PtGe2 on 6H-SiC(000-1)
functional: ML-r2SCAN with HSE06 band edges
remark: this method failed a lab check
n-type Schottky barrier height: 1.1 eV

titanium carbide/AlGaN2(000-1) interface
functional: ML-r2SCAN with HSE06 band edges
remark: this method failed a lab check
n-type Schottky barrier height: 0.9 eV